Estimates for ideal, clean interfaces

Ti2Se(110)/TaB(010) junction by estimated r²SCAN+rVV10 -> work of separation 5.01 J/m2
Cu(111)/MnPd(110) junction by estimated r²SCAN+rVV10 -> work of separation 3.01 J/m2
WC(11-20)/MgAl2O4(111) junction by estimated r²SCAN+rVV10 (remark: this method failed a lab check: work of separation) -> work of separation 2.97 J/m2
I4/mcm CoSn2(110) on Fd-3m YRh2(111) by estimated r²SCAN+rVV10 -> work of separation 3.8 J/m2
ScAl3(110)/LaGaO3(001) junction by estimated r²SCAN+rVV10 (remark: this method failed a lab check: work of separation) -> work of separation 2.08 J/m2
Al(111)/ErMg(100) junction by estimated r²SCAN+rVV10 -> work of separation 2.47 J/m2
cubic SrZrO3(110)/SrCuAs(10-12) junction by estimated r²SCAN+rVV10 -> work of separation 1.35 J/m2
YB6(110)/FeAs2(101) junction by estimated r²SCAN+rVV10 (remark: this method failed a lab check: work of separation) -> work of separation 2.17 J/m2
NaCl(100)/t-ZrO2(001) junction by estimated r²SCAN+rVV10 -> work of separation 0.31 J/m2
TiGa3(001)/cubic PbTiO3(110) junction by estimated r²SCAN+rVV10 (remark: this method failed a lab check: work of separation) -> work of separation 2.09 J/m2
P6/mmm YB2(11-20) on R-3m Bi2Te2Se(0001) by estimated r²SCAN+rVV10 (remark: this method failed a lab check: work of separation) -> work of separation 1.27 J/m2
P-3m1 Co2AlSi2(0001) on Pnma SnS(100) by estimated r²SCAN+rVV10 (remark: this method failed a lab check: work of separation) -> work of separation 0.59 J/m2